Surrogate-model predictions

At the ML-estimated HSE06 level, the Ag_Al-Co_i complex in theta-Al2O3 shows a binding energy of the +1 complex of 1.82 eV.
According to ML-predicted HSE06, silver at a hafnium site paired with a hydrogen atom at an interstitial site in o-HfO2 (Pca21) has a fixed-charge binding energy for Ag_Hf(-3) + H_i(-1) → Ag_Hf–H_i(-4) of 0.11 eV.